{"formula": "Be3Cd3Si2Ge4P12", "sg": "I41md", "xc": "ML-r2SCAN+rVV10", "ΔE_f [eV per atom]": -0.2}
{"formula": "hexagonal YHTe(30-31) surface", "sg": "P-6m2", "xc": "ML-r2SCAN meta-GGA", "surface formation energy [J/m2]": 0.9}
{"formula": "amorphous La2O3-MgO (38.7 mol% MgO, balance La2O3)", "xc": "ML-r2SCAN+rVV10", "remark": "a learned potential made the glass", "tensile modulus [GPa]": 82}
{"formula": "monoclinic ZrTaN3", "sg": "Cm", "xc": "ML-r2SCAN meta-GGA", "shear modulus of elasticity [GPa]": 97}
{"formula": "interface of YScO3 with KTa0.5Nb0.5O3 grown on NaNbO3(001)", "xc": "an ML model of a dielectric-dependent hybrid + SOC", "remark": "this method failed a lab check", "valence band discontinuity ΔE_v (positive if higher in YScO3) [eV]": 0.1}
{"formula": "amorphous In0.6B0.4O1.5 on GaN", "xc": "ML-r2SCAN with hybrid band edges", "remark": "a learned potential made the glass; this method failed a lab check", "electron tunneling barrier [eV]": -0.3}
{"formula": "trigonal InSnSbO6", "sg": "P-31c", "case": "temp. 300 K", "xc": "ML-r2SCAN meta-GGA", "isotopically pure lattice thermal conductivity [W/(m·K)]": 16}
{"formula": "double perovskite strontium yttrium tantalate", "case": "W_Ta", "xc": "ML-r2SCAN with HSE06 band edges", "remark": "further charges may be stable", "(0/-1) level relative to the valence band maximum [eV]": 4.6}
{"formula": "orthorhombic Sr2ZnO3(010) surface", "sg": "Imm2", "xc": "ML-r2SCAN meta-GGA", "IP [eV]": 3.2}
{"formula": "monoclinic CaScO(AsO4)", "sg": "P2_1/m", "xc": "ML-r2SCAN meta-GGA", "hole effective mass [m₀]": 2.7}
{"formula": "orthorhombic BiMg2VO6", "sg": "Cmcm", "case": "Bi–Mg antisite pair, charge: 0", "xc": "ML-r2SCAN meta-GGA", "antisite pair formation energy (nearby sites) [eV]": 1.9}
{"formula": "amorphous Ge32Se25In24As19", "xc": "ML-r2SCAN+rVV10", "remark": "a learned potential made the glass", "ΔE_form [eV per atom]": -0.2}